# A fitted model's guesses for real and hypothetical materials (not calculations)

* CoAs (P63/mmc), (10-10) surface: ML-BEEF-vdW, on RPBE's structures ΔE_ads of O* (DFT, BEEF-vdW) 0.93 eV
* (101) Fe6BeB2 surface (No. 71): ML-RPBE S adsorption energy (RPBE) -2.01 eV
* Ac2AsSe (P4/mmm), (101) surface: ML-r²SCAN adsorption energy E_ads of F at the r2SCAN level -2.86 eV
* Zr2Zn2Co2Pt (I4/mmm), (001) surface: ML-BEEF-vdW, on RPBE's structures CO adsorption energy (BEEF-vdW) -1.08 eV
* (0001) Ti6NbMo2 surface (No. 164): ML-RPBE O adsorption energy (RPBE) -2.76 eV
* (102) ordered Hg0.5Mg0.5Te surface (No. 122): ML-RPBE S adsorption energy (RPBE) 0.40 eV
* (100) Ca5Pd2 surface (No. 15): ML-RPBE RPBE adsorption energy of COOH -1.85 eV
* (10-10) Ti2Cr3Si surface (No. 194): ML-BEEF-vdW, on RPBE's structures ΔE_ads of H* (DFT, BEEF-vdW) -1.02 eV